Surrogate-model predictions

compound, symmetry, system, functional, remark, result
ZnTe, F-43m, "fluorine migration by the interstitial mechanism, zinc-blende, charge +1", surrogate r2SCAN, -, migration energy 0.74 eV
zinc-blende GaP, F-43m, one Y atom in place of a host Ga atom with the F_P substitutional defect as its nearest neighbour, ML-HSE06, shallow levels aren't counted, transition level above valence band (+1/0) 1.03 eV
m-HfO2, -, In_Hf substitution next to a Hf vacancy, ML-predicted HSE06, -, energy gain upon In_Hf(-1) + v_Hf(+1) → In_Hf–v_Hf(0) 0.62 eV
α-Al2O3, -, substitutional Ta on the Al site adjacent to Na occupying one Al site, surrogate HSE06, shallow levels aren't counted, energy of the 0/-1 transition above the valence band top 5.61 eV